{"compound": "TaRh₃ on top of F-terminated diamond (001)", "method": "ML-r2SCAN with HSE06 band edges", "remark": "this method failed a lab check", "n-type Schottky barrier [eV]": 1.1}